Values estimated by a neural network for possibly hypothetical materials (not first-principles results):

We ran ML-r2SCAN+rVV10 on 2L-TaSe3 (remark: this method failed a lab check) and found that its W_sep is 0.381 J m⁻². We ran ML-r2SCAN on Ti10ZnSn3Rh (No. 81) and found that its estimated band gap is 0.00 eV.